compound; space group; functional; remark; highest zone-center phonon frequency [cm-1]
SrLaAgTe₃; Cmmm; ML-r2SCAN+rVV10; without LO-TO splitting; 146
Ba₄Y₂LuAlO₁₀; Imma; ML-DFT-r2SCAN; without LO-TO splitting; 809
Sr₂FeSbO₆; Fm3̄m; ML-r2SCAN+U; without LO-TO splitting; 794
TaCd₂In₂₄Te₆; P1; ML-r2SCAN+rVV10; without LO-TO splitting; 176
FrCs7Al16Br48F8; P-1; ML-DFT-r2SCAN; without LO-TO splitting; 634
Pb₃O₄; P2₁/c; ML-r2SCAN+rVV10; without LO-TO splitting; 557
ZrTi2In3Ir2Rh; I-4m2; ML-DFT-r2SCAN; without LO-TO splitting; 261
GaCuSi6Ir2Os6; Pm; ML-r2SCAN+rVV10; without LO-TO splitting; 450
La2ZrPdPbO7; C2; ML-DFT-r2SCAN; without LO-TO splitting; 677
La8Ge3Se5; R-3m; ML-r2SCAN+rVV10; without LO-TO splitting; 185
Y₆MgNi₂Sn₂PbO₁₈; C2/m; ML-DFT-r2SCAN; without LO-TO splitting; 661
CsKMg₂P₂; P3̄m1; ML-r2SCAN+rVV10; without LO-TO splitting; 343